Compound, Space group, System, Functional, Median free path of the heat carriers [nm]
monoclinic Ba3IrO6, C2/m, 300 K, ML-DFT-r2SCAN, 5
rhombohedral CdNa4P2, R-3m, 300 K, ML-r2SCAN+rVV10, 20
triclinic CrFO4Se, P-1, 300 K, ML-r2SCAN+U, 27
rhombohedral HfNi2O6Sn, R3, 300 K, ML-r2SCAN+U, 109
orthorhombic Ge2Mg6Si, Immm, 300 K, ML-DFT-r2SCAN, 32
orthorhombic Ge2N2O, Cmc2_1, 300 K, ML-DFT-r2SCAN, 210
trigonal Ag3P3Pd2Se15, P-3m1, 300 K, ML-r2SCAN+rVV10, 9
tetragonal ordered RaSn0.5Si0.5As2, I-4, 300 K, ML-DFT-r2SCAN, 24